# Estimates from a network trained on simulations for known or invented materials

Pu3Ga15CoPt3 [Fddd] | ML-r2SCAN | formation energy from the elements: -0.55 eV per atom
Zn2P2Ga6 [R-3], neutral vacant Ga site (Vac_Ga), in the gallium-rich limit | ML-r2SCAN+rVV10 | defect formation enthalpy ΔHf: 0.49 eV
SrHf0.75Sn0.25O3/AgNb0.25Sb0.75O3 interface on a (001) BaGeO3 substrate | an ML model of a dielectric-dependent hybrid with spin–orbit coupling (remark: this method failed a lab check) | valence band step from AgNb0.25Sb0.75O3 to SrHf0.75Sn0.25O3: -0.99 eV
AlZr3F15 [P-1] | ML-r2SCAN+U (remark: without LO-TO splitting) | ω_max(Γ): 724 cm^-1
amorphous Si66Ca21B13 oxide | ML-r2SCAN+rVV10 (remark: a learned potential made the glass) | E_form: -3.00 eV per atom
La0.5Y0.5ScO3/LaAl0.5Y0.5O3 interface on a (001) KTaO3 substrate | an ML model of a dielectric-dependent hybrid with spin–orbit coupling (remark: this method failed a lab check) | valence band step from LaAl0.5Y0.5O3 to La0.5Y0.5ScO3: 0.02 eV
DyNiGe2 [Immm] | ML-PBEsol | room-temperature resistivity: 29.7 μΩ cm
Fm-3m NaBr(110) on Pnma YScO3(001) | ML-r2SCAN+rVV10 with HSE06 band edges | valence band step from YScO3 to NaBr: -1.03 eV
Sc3CoC4–silicon(111) interface, with Pt segregation | ML-r2SCAN with HSE06 band edges (remark: this method failed a lab check) | n-type Schottky barrier: 0.47 eV
Cd2TiSn2O8 [C2/m] | ML-r2SCAN | B0: 133 GPa
TaSn2–AlGaSb2(001) interface | ML-r2SCAN with HSE06 band edges (remark: this method failed a lab check) | n-type Schottky barrier: 0.57 eV
TlAgBaCl6 [P3m1] | ML-r2SCAN+rVV10 | B0: 27.8 GPa
amorphous SiO2/HfO2 with an oxide layer of 75% V and 25% La | ML-r2SCAN (remark: a learned potential made the glass; this method failed a lab check; the HfO2 is largely crystalline) | gate threshold voltage shift: -0.323 V
hafnium diboride (11-20) grown on HoTl(100) | ML-r2SCAN+rVV10 (remark: this method failed a lab check) | W_sep: 4.08 J/m^2
LaSbS3 [Pnma] | ML-r2SCAN+rVV10 | estimated band gap: 1.30 eV
F-43m CdS(100) on R3c Ag3AsSe3(11-20) | ML-r2SCAN+rVV10 (remark: this method failed a lab check) | W_sep: 0.75 J/m^2